Estimated by a model fitted to DFT

Q: What does ML-estimated HSE06 give for Be-site K next to a vacancy on the Be sublattice in wurtzite beryllium oxide?
A: The complex binding energy (n-type limit, E_F = E_c, positive means attraction) is -0.34 eV.

Task: estimate the ML-predicted HSE06 result for O-site F next to an interstitial Co atom in sapphire (alumina) (remark: shallow levels aren't counted).
Answer: (3+/2+) defect level above the top of the valence band 2.83 eV

Task: estimate the surrogate HSE06 result for F on C's site next to Lu on C's site in 4H-SiC in P63mc.
Answer: complex binding energy (F_C (q = +3) + Lu_C (q = +1) -> (F_C–Lu_C) (q = +4), positive means attraction) 0.57 eV

Q: What does surrogate r2SCAN give for H migration by the vacancy mechanism in NiSi2 in Fm-3m (fluorite-type, on Ni's site, paired with a vacancy of Ni)?
A: The migration barrier is 1.82 eV.

Q: What does surrogate HSE06 give for As-site Se next to Ga-site Ti in GaAs (gallium arsenide)?
A: The complex binding energy (neutral pair from neutral constituents, positive means attraction) is 0.18 eV.

Task: estimate the estimated HSE06 result for O-site I next to a vacancy on the Hf sublattice in m-hafnium oxide (remark: shallow levels aren't counted).
Answer: (1−/3−) defect level above the top of the valence band 2.79 eV

Q: What does ML-estimated HSE06 give for Si-site As next to an interstitial Cu atom in alpha-quartz silica in P3221, trigonal?
A: The complex binding energy (As_Si (q = -1) + Cu_i (q = -1) -> (As_Si–Cu_i) (q = -2), positive means attraction) is 0.26 eV.

Q: What does ML-HSE06 give for Al-site Ga next to Al-site Sr in AlN (aluminum nitride) (remark: shallow levels aren't counted)?
A: The (2+/1+) defect level above the top of the valence band is 0.1 eV.

Task: estimate the ML-predicted HSE06 result for Ga-site Si next to Ga-site Ta in GaN (gallium nitride).
Answer: complex binding energy (Si_Ga (q = +1) + Ta_Ga (q = +2) -> (Si_Ga–Ta_Ga) (q = +3), positive means attraction) -0.84 eV

Task: estimate the estimated HSE06 result for interstitial Si (Si_i) diffusion in bulk 2H-tungsten disulfide (+2 charge state).
Answer: migration barrier 1.27 eV

Task: estimate the surrogate HSE06 result for In-site Ag next to In-site Ca in bixbyite indium oxide in Ia-3, cubic (remark: shallow levels aren't counted).
Answer: (0/1−) defect level below the bottom of the conduction band 1.5 eV

Task: estimate the ML-r2SCAN result for interstitial As (As_i) diffusion in zircon-type hafnium silicate (+1 charge state).
Answer: migration barrier 0.73 eV